orthorhombic AcAsSe [Pnma, #62], silicon substitutional on arsenic (Si_As) by an ML model of the study of a defect (r²SCAN+rVV10, against HSE06's band edges) (remark: further charges may be stable) => defect formation energy at mid-gap under the most favorable growth conditions 1.53 eV